Calculated results with some random noise added

crystal & space group & system & functional & remark & result \\
\hline
m-ZrO2 & - & C on O's site next to Sc on Zr's site & approximate HSE06 & C_O–Sc_Zr(+3) has rearranged away from the named sites & +3/+1 thermodynamic level below the CBM 1.86 eV \\
bixbyite Y2O3 & - & vacancy of O next to a vacancy of O & approximate HSE06 & - & +3/+2 level below the conduction band minimum 2.83 eV \\
wurtzite AlN & P63mc & C_N substitutional defect in the first coordination shell of the Al vacancy & approximate HSE06 & C_N–v_Al(+4) can rearrange into a lower defect; C_N–v_Al(+4) may not be converged; C_N–v_Al(+3) can rearrange into a lower defect; C_N–v_Al(+3) may not be converged; C_N–v_Al can rearrange into a lower defect & +4/+3 transition level relative to the CBM (downward) 4.6 eV \\
m-HfO2 & - & Cu atom at an interstitial site beside S at an O site & approximate HSE06 & a level of S_O–Cu_i may be missing & distance of the +1/-1 level below the conduction band 0.94 eV \\